Calculated results with some random noise added

crystal  case  method  remark  binding energy for C_O(-2) + F_i(-1) → C_O–F_i(-3) [eV]
monoclinic HfO2  nearest-neighbor pair of interstitial fluorine and a C_O substitution  approximate HSE06  C_O–F_i can rearrange into a lower defect; F_i can rearrange into a lower defect  0.08